These calculated values have been blurred a little, so none is exact

* monoclinic Ga2O3, Hf_Ga–Sn_Ga: approximate hybrid DFT (HSE06) binding energy (positive if they attract) (Fermi level at the host's own trapped hole's level) -0.42 eV
* monoclinic HfO2 (P21/c), Sn on Hf's site next to W on Hf's site: approximate hybrid DFT (HSE06) binding energy (positive if they attract) (Sn_Hf(-2) + W_Hf(0) → Sn_Hf–W_Hf(-2)) 0.18 eV
* α-quartz SiO2 (P3221), Hf on Si's site next to interstitial Cu: approximate hybrid DFT (HSE06) (remark: the host may rearrange around Hf_Si–Cu_i(-1); the host may rearrange around Cu_i(-1)) binding energy (positive if they attract) (Hf_Si(0) + Cu_i(-1) → Hf_Si–Cu_i(-1)) 0.97 eV
* 4H-SiC, B_Si–C_i: approximate hybrid DFT (HSE06) binding energy (positive if they attract) (B_Si(-1) + C_i(+2) → B_Si–C_i(+1)) 4.56 eV
* zinc-blende SiGe (F-43m), As_Si–B_Ge, ordered alloy phase: approximate hybrid DFT (HSE06) binding energy (positive if they attract) (As_Si(+1) + B_Ge(-1) → As_Si–B_Ge(0)) 0.03 eV
* hexagonal La2O3, Ge_La–Va_O: approximate hybrid DFT (HSE06) binding energy (positive if they attract) (Ge_La(-1) + v_O(0) → Ge_La–v_O(-1)) 1.36 eV
* alpha-Al2O3 (R-3c), C on O's site next to Ge on Al's site: approximate hybrid DFT (HSE06) (remark: C_O–Ge_Al(-3) has rearranged away from the named sites; some electrons of Ge_Al(-3) may be the host's own) binding energy (positive if they attract) (Fermi level at the conduction band's bottom) -0.41 eV
* c-Si, Ga_Si–Ga_Si: approximate hybrid DFT (HSE06) binding energy (positive if they attract) (Ga_Si(-1) + Ga_Si(-1) + 2 h⁺ → Ga_Si–Ga_Si(0)) 1.08 eV
* wurtzite AlN, Va_N–H_i: approximate hybrid DFT (HSE06) binding energy (positive if they attract) (between neutral defects) 3.6 eV
* MgO (Fm-3m), Sc on Mg's site next to a vacancy of Mg: approximate hybrid DFT (HSE06) binding energy (positive if they attract) (Fermi level at the valence band's top) 0.01 eV
* InGaZnO4 (P2/m), Mg_Zn–Si_Ga, ordered alloy phase: approximate hybrid DFT (HSE06) binding energy (positive if they attract) (between neutral defects) 0.1 eV
* zinc-blende GaAs (F-43m), Si on Ga's site next to a vacancy of Ga: approximate hybrid DFT (HSE06) (remark: v_Ga can rearrange into a lower defect) binding energy (positive if they attract) (Si_Ga(+1) + v_Ga(-1) → Si_Ga–v_Ga(0)) -0.03 eV
* baddeleyite (ZrO2), F_O–La_Zr: approximate hybrid DFT (HSE06) (remark: the host may rearrange around F_O–La_Zr(+2); the host may rearrange around La_Zr(+1)) binding energy (positive if they attract) (F_O(+1) + La_Zr(+1) → F_O–La_Zr(+2)) 0.21 eV
* α-GaN, As_N–Cd_Ga: approximate hybrid DFT (HSE06) (remark: As_N–Cd_Ga(+3) can rearrange into a lower defect; As_N–Cd_Ga can rearrange into a lower defect) binding energy (positive if they attract) (As_N(+1) + Cd_Ga(+1) + h⁺ → As_N–Cd_Ga(+3)) 1.81 eV
* h-BN (P63/mmc), N on B's site next to O on N's site: approximate hybrid DFT (HSE06) (remark: some electrons of N_B–O_N(-2) may be the host's own; the host may rearrange around N_B(-1)) binding energy (positive if they attract) (Fermi level at the conduction band's bottom) 5.27 eV